ML-r²SCAN predicts that the (210) surface plane of Y8CuGe5 [I-4] has a surface energy of 1.20 J m-2.
ML-r²SCAN gives the (201) surface plane of NdMn2Si [Pnma] a surface energy of 1.37 J m-2.